Values estimated by a neural network for real and hypothetical materials:

compound; symmetry; method; mean linear thermal expansion at 300 K by r2SCAN [10⁻⁶/K]
Sn3Ga2Y2; C2/m, no. 12; ML-r2SCAN, quasi-harmonic to first order; 14
Hf6C4P; Cmcm, no. 63; ML-r2SCAN, quasi-harmonic to first order; 6